Surrogate-model predictions

According to ML-r²SCAN+rVV10, cubic TiTc(100) on hexagonal Pd<sub>2</sub>Ge(10-10) has a work of separation of 3.94 J m-2.

According to ML-r²SCAN+rVV10, cubic Ir(100) on cubic ScF<sub>3</sub>(100) (remark: this method failed a lab check: work of separation) has a work of separation of 0.51 J m-2.

According to ML-r²SCAN+rVV10, Re(0001) deposited on WSi<sub>2</sub>(001) (remark: this method has passed no lab check, and failed one on pairs that react) has a work of separation of 4.67 J m-2.

According to ML-r²SCAN+rVV10, hexagonal NbSi<sub>2</sub>(10-10) on cubic Co<sub>2</sub>FeAl(110) has a work of separation of 3.64 J m-2.

According to ML-r²SCAN+rVV10, rhombohedral Ni<sub>3</sub>C(01-12) on tetragonal MgTa<sub>2</sub>O<sub>6</sub>(101) (remark: this method failed a lab check: work of separation) has a work of separation of 1.4 J m-2.

According to ML-r²SCAN+rVV10, orthorhombic Si<sub>2</sub>N<sub>2</sub>O(110) on cubic BaTe(100) has a work of separation of 1.69 J m-2.

According to ML-r²SCAN+rVV10, cubic VH<sub>2</sub>(110) on rhombohedral LaAlO<sub>3</sub>(10-14) (remark: this method failed a lab check: work of separation) has a work of separation of 1.64 J m-2.

According to ML-r²SCAN+rVV10, cubic LuMg(111) on cubic Li(110) has a work of separation of 1.44 J m-2.

According to ML-r²SCAN+rVV10, P63/mmc Sr(0001) on P-62m CaP(10-10) (remark: this method failed a lab check: work of separation) has a work of separation of 1.27 J m-2.

According to ML-r²SCAN+rVV10, hexagonal MnBi(10-10) on tetragonal Nb<sub>4</sub>O<sub>5</sub>(100) has a work of separation of 1.94 J m-2.

According to ML-r²SCAN+rVV10, cubic Rh(100) on orthorhombic CaSnO<sub>3</sub>(100) (remark: this method failed a lab check: work of separation) has a work of separation of 2.48 J m-2.

According to ML-r²SCAN+rVV10, hexagonal NbSi<sub>2</sub>(10-10) on cubic ZrN(100) has a work of separation of 2.59 J m-2.

According to ML-r²SCAN+rVV10, rhombohedral InF<sub>3</sub>(10-14) on tetragonal CaMoO<sub>4</sub>(001) has a work of separation of 1.19 J m-2.

According to ML-r²SCAN+rVV10, Ca(111) deposited on WSi<sub>2</sub>(101) (remark: this method has passed no lab check, and failed one on pairs that react) has a work of separation of 2.49 J m-2.

At the ML-r²SCAN+rVV10 level, trigonal Ti<sub>2</sub>O(10-10) on cubic Co<sub>2</sub>MnSi(211) shows a work of separation of 4.3 J m-2.

According to ML-r²SCAN+rVV10, Pm-3m BaSnO3(110) on I4/mmm Th2N2Te(103) has a work of separation of 1.71 J m-2.

According to ML-r²SCAN+rVV10, cubic NdSb(100) on cubic LaZn(111) has a work of separation of 1.39 J m-2.

At the ML-r²SCAN+rVV10 level, tetragonal Pt<sub>2</sub>Si(100) on orthorhombic YGe(010) shows a work of separation of 2.75 J m-2.

According to ML-r²SCAN+rVV10, P21/m MoTe2(001) on Pnma Co2Si(100) has a work of separation of 1.78 J m-2.

According to ML-r²SCAN+rVV10, tetragonal MoO<sub>2</sub>(101) on cubic YAg(110) has a work of separation of 3.03 J m-2.

At the ML-r²SCAN+rVV10 level, cubic YbHg(110) on tetragonal Nb<sub>5</sub>Si<sub>3</sub>(101) shows a work of separation of 2.5 J m-2.

According to ML-r²SCAN+rVV10, tetragonal NbPd<sub>3</sub>(001) on tetragonal Ba<sub>2</sub>CaWO<sub>6</sub>(110) (remark: this method failed a lab check: work of separation) has a work of separation of 1.91 J m-2.

At the ML-r²SCAN+rVV10 level, orthorhombic LiC(011) on rhombohedral SrCeN<sub>2</sub>(10-14) shows a work of separation of 1.2 J m-2.

According to ML-r²SCAN+rVV10, monoclinic Nb<sub>6</sub>C<sub>5</sub>(11-1) on hexagonal ZrTe(10-11) has a work of separation of 2.99 J m-2.